ML estimates for possibly hypothetical materials (not calculations).

Zn2NiO4 [Fd-3m] / ML-DFT (r2SCAN) / predicted E_g: 0.00 eV
Ba3Ag2 [R-3] / ML-r2SCAN+rVV10 / bulk modulus K: 17.6 GPa
rhombohedral Ba2NF(10-14)/orthorhombic SrHfO3(101) / ML-r2SCAN+rVV10 with HSE06 band edges / valence-band edge of the film above that of the substrate: 2.29 eV
hexagonal Zr(0001) deposited on tetragonal Dy2O2Te(103) / ML-r2SCAN+rVV10 with HSE06 band edges (remark: this method failed a lab check; 4f levels left out) / Schottky barrier to the conduction band: 0.08 eV
MgCdS2 [R3m], 300 K / ML-r2SCAN+rVV10 / phonon thermal conductivity of the isotopically pure crystal: 11.6 W/m-K
SrZn6Al6Sn2O20 [R-3], V_O^0, O-rich chemical potentials / ML-r2SCAN+U / formation energy E_f: 4.90 eV
In4As2S3 [Pnma] / ML-r2SCAN+rVV10 / predicted E_g: 0.88 eV
amorphous Ni84Te16 oxynitride with 21% N / ML-DFT (r2SCAN) (remark: a learned potential made the glass) / static dielectric constant ε_0: 14.9
ZrCu2B3O6 [P-3m1] / ML-hybrid DFT (HSE06) / ΔH_f: -2.07 eV atom⁻¹
BeP2N4 [R-3], 300 K / ML-DFT (r2SCAN) / phonon thermal conductivity of the isotopically pure crystal: 103 W/m-K
In5SnSb3Se [P1], H_i / an ML model of the study of a defect (r2SCAN+rVV10, against HSE06's band edges) (remark: further charges may be stable) / formation energy of the defect with the Fermi level at mid-gap, under growth conditions that favour it: 1.29 eV
Cu [Fm-3m], dilute Au solute / ML-DFT (r2SCAN) / dissolution energy from the elemental solute: 0.11 eV
SiGe(110) with a Ni3Sn4 overlayer / ML-DFT (r2SCAN) / interfacial energy per unit area (γ_int): 0.75 J/m^2
ZrReSi [P-62m], pair of Re_Zr and Zr_Re antisite defects, charge: 0 / ML-DFT (r2SCAN) / energy cost of swapping two nearby atoms: 4.10 eV
TaZrCr2Ba2 [P4mm], (100) face / ML-DFT (r2SCAN) / E_vac − E_F: 2.52 eV
β-Ga2O3(100) with a VPt2 overlayer / ML-DFT (r2SCAN) / interfacial energy per unit area (γ_int): 1.75 J/m^2